Estimates, from a fitted model

Figure 3. Structure of PdFe5, whose ML-estimated atomic volume is 13.2 Å³.